Please note that all values here are machine-learned estimates of the indicated method's results, not actual calculations or measurements. Some random noise has been added.

Estimated r2SCAN predicts the energy of segregation (dopant at the optimal interface site minus dopant in the semiconductor) for the Sn-on-Ge substitution at the Nb5Si3/Ge(111) interface (remark: an idealized interface) to be -0.3 eV.
According to estimated r2SCAN, the bulk-to-interface transfer energy (dopant energy at the best interface site minus that in the semiconductor) for Mg at a site normally held by Si at the buried interface of C49-TiSi2-covered SiGe(001) (remark: an idealized interface) equals about -1.7 eV.
The estimated r2SCAN value of the interfacial segregation energy (energy at the preferred interface site, taking the semiconductor interior as zero) for a single Cu interstitial at an interface site in the Yb3Ge5 (AlB2 type with ordered vacancies)/SiGe(001) stack (remark: an idealized interface) is -1.9 eV.
Next is substitutional Fe on the Si site paired with an extra vanadium atom between lattice sites at nearest-neighbour distance in silicon, where estimated HSE06 puts the binding energy (drop in energy from two distant neutral defects to one neutral pair) at 2.6 eV.
The estimated r2SCAN functional places the dopant segregation energy for a single Mn interstitial placed at the Ru-on-Si(110) interface (remark: an idealized interface) at about -3.25 eV.
Our estimated HSE06 estimate of the pair binding energy (energy of the isolated neutral defects minus that of the neutral pair) for Bi occupying one S site and F substituting for S in adjacent positions in the monolayer WS2 lattice is 1.2 eV.
For the work of adhesion (energy per area to part the interface into relaxed surfaces, leaving the impurity where the energy is lower) of Ga(010) bonded to MgF2(100) (rutile structure) with 9.8e14 P atoms per square centimetre in between (remark: this method failed a lab check: a work of adhesion's change between two substrates), estimated r2SCAN+rVV10 yields about 0.43 J/m².
Evaluating the neutral-pair binding energy (positive when the pair is more stable than its separate neutral parts) for the nearest-neighbour configuration of Hf at an interstitial site and the Sn-on-Si substitution in SiGe, ordered as zinc blende (the real alloy is random) with estimated HSE06 gives 0.4 eV.
With the estimated r2SCAN+rVV10 functional, the work of adhesion (energy per area to part the interface into relaxed surfaces, leaving the impurity where the energy is lower) for a layer of Ir(111) on a substrate of TiO2(101) (rutile structure) with S at a dose of 1.1e15 cm^-2 sandwiched between them (remark: this method failed a lab check: a work of adhesion's change between two substrates) works out to 0.3 J/m2.
Estimated HSE06 predicts the defect binding energy (pair and separate parts all uncharged, positive means bound) for an extra H atom between lattice sites immediately neighbouring a substitutional Mn atom in Ge (Fd-3m) to be 1.73 eV.
